These calculated values have been blurred a little, so none is exact.

Property: E_bind for Pt_Si^{-} + Sb_Si^{+} -> (Pt_Si–Sb_Si)^{0} (> 0 is attractive); system: Pt on Si's site next to Sb on Si's site in diamond cubic Si (Fd-3m); approximate r2SCAN value: about 0.1 eV.
With exchange and correlation described by approximate r2SCAN, the E_bind for Al_La^{0} + V_La^{3-} -> (Al_La–V_La)^{3-} (> 0 is attractive) for a pair made of a La vacancy and Al on the La site in hexagonal lanthanum oxide (remark: Al_La–v_La can rearrange into a lower defect) is about 0.0 eV.
Note on a pair made of Zn on the Ga site and Si on the Ga site in GaP (gallium phosphide): E_bind for Si_Ga^{+} + Zn_Ga^{-} -> (Si_Ga–Zn_Ga)^{0} (> 0 is attractive) with approximate HSE06 is 0.45 eV.
Applied to a pair made of a H interstitial and a H interstitial in AlAs (aluminum arsenide), approximate HSE06 gives the E_bind for EF at midgap (> 0 is attractive) as 2.5 eV.
In the case of a pair made of W on the In site and Hf on the In site in bixbyite indium oxide (Ia-3, no. 206) (remark: Hf_In–W_In(+4) may not be converged), the E_bind for Hf_In^{+} + W_In^{3+} -> (Hf_In–W_In)^{4+} (> 0 is attractive) from approximate PBE0 is about -0.4 eV.
In the approximate HSE06 description of interstitial C next to interstitial F in 4H-SiC (P63mc), the E_bind for C_i^{0} + F_i^{-} -> (C_i–F_i)^{-} (> 0 is attractive) is 1.22 eV.
